| crystal | method | remark | n-type SBH [eV] |
|---|---|---|---|
| film of IrSn2 on AlGaN2 (000-1) | ML-r2SCAN with HSE06 band edges | this method failed a lab check | 2.6 |
| CaPb3 on 4H-SiC(000-1) | ML-r2SCAN with HSE06 band edges | this method failed a lab check | 2.5 |
| film of ScPt3 on gallium nitride (10-10) | ML-r2SCAN with HSE06 band edges | this method failed a lab check | 1.0 |
| film of Au5Sn on InAlP2 (001) | ML-r2SCAN with HSE06 band edges | this method failed a lab check | 1.3 |
| GdSi2 on ZnO(000-1) | ML-r2SCAN with HSE06 band edges | this method failed a lab check; 4f levels left out | 0.0 |
| film of Sc2Pt on gallium nitride (000-1) | ML-r2SCAN with HSE06 band edges | this method failed a lab check | 0.5 |
| film of RuZn3 on aluminum nitride (10-10) | ML-r2SCAN with HSE06 band edges | this method failed a lab check | 3.0 |
| film of Rh2Sn on SiGe (100) | ML-r2SCAN with HSE06 band edges | this method failed a lab check | 0.8 |
| film of Sc3RuC4 on gallium nitride (000-1) | ML-r2SCAN with HSE06 band edges | this method failed a lab check | 0.3 |
| film of TiRh3 on silicon (110) | ML-r2SCAN with HSE06 band edges | this method failed a lab check | 0.6 |
| HfOs on AlP(110) | ML-r2SCAN with HSE06 band edges | this method failed a lab check | 0.5 |
| film of PdZn on 3C-SiC (110) | ML-r2SCAN with HSE06 band edges | this method failed a lab check | 0.7 |
| PdPb2 on Si(111) | ML-r2SCAN with HSE06 band edges | this method failed a lab check | 0.7 |
| film of indium triphosphide on cadmium sulfide (0001) | ML-r2SCAN with HSE06 band edges | this method failed a lab check | 0.3 |
| film of palladium antimonide on silicon (100), with Cl segregation | ML-r2SCAN with HSE06 band edges | this method failed a lab check | 0.6 |
| PtSn on AlAs(110) | ML-r2SCAN with HSE06 band edges | this method failed a lab check | 1.0 |
| MnAlGe on GaN(10-10) | ML-r2SCAN with HSE06 band edges | this method failed a lab check | 0.8 |
| TiSb on InGaAs2(110) | ML-r2SCAN with HSE06 band edges | this method failed a lab check | -0.2 |
| film of HfNi2Ga on SiGe (100) | ML-r2SCAN with HSE06 band edges | this method failed a lab check | 0.6 |
| Ir2P on SiGe(001) | ML-r2SCAN with HSE06 band edges | this method failed a lab check | 0.7 |
| TiRh3 on ZnO(0001) | ML-r2SCAN with HSE06 band edges | this method failed a lab check | -0.6 |
| Pt5Ga3 on InP(001) | ML-r2SCAN with HSE06 band edges | this method failed a lab check | 0.4 |
| film of YCu5 on gallium arsenide (110) | ML-r2SCAN with HSE06 band edges | this method failed a lab check | 0.5 |
| film of cobalt distannide on AlGaSb2 (110) | ML-r2SCAN with HSE06 band edges | this method failed a lab check | 0.5 |